A fitted model's guesses for known or invented materials (not simulated directly).

monoclinic K2HfAs2O6 (C2/m, no. 12) was studied in ML-r²SCAN, where its hole mass equals 1.53 m_e.

Within ML-r2SCAN+rVV10, monoclinic MnGa5As3Ru2Se8 (Cm, no. 8) is found to have a hole mass of 1.60 m_e.